1. Sr₃Ga₁₀Sb₃As₇ (C2/c), T/K = 300: ML-r²SCAN lattice thermal conductivity including grain-boundary scattering (100 nm grains) 1.8 W m-1 K-1
2. intermetallic Nb₃TiRu₂ (P4/mmm): ML-r²SCAN bulk modulus B 212 GPa
3. intermetallic MgPd₅In₂ (Immm): ML-r²SCAN DOS(EF) 0.28 per eV per atom
4. intermetallic Mn₂NiPd₅ (I4/mmm): ML-r²SCAN reflectance at 450 nm 60 %
5. Ti₁₄Ni₇WS₃₁ (titanium nickel tungsten sulfide) (P-62m): ML-r2SCAN+rVV10 cohesive energy 5.2 eV atom⁻¹
6. Sm₃RuN₇ (samarium ruthenium nitride) (Amm2): ML-r²SCAN F_vib(298 K) 40 meV/atom
7. Lu₂Bi₂Te₅S (P2₁/m): ML-r2SCAN+rVV10 and r2SCAN hole polaron binding energy 14 meV
8. Ba8IrNi3 (R-3m): ML-r2SCAN+rVV10 reflectance at 550 nm 44 %
9. CsAgThS₃ (cesium silver thorium sulfide) (Cmcm): ML-r2SCAN+rVV10 splitting between the lowest and second-lowest conduction bands 0.1 eV
10. CaCuF4 (Pnc2): ML-r²SCAN average sound velocity 3.1 km s⁻¹
11. intermetallic Co₇Rh₂ (Pc): ML-r²SCAN cohesive energy 4.9 eV atom⁻¹
12. PuSb₂Se₆ (C2/m): ML-r2SCAN+rVV10 ρ0 × λ 60 ×10⁻¹⁶ Ω m²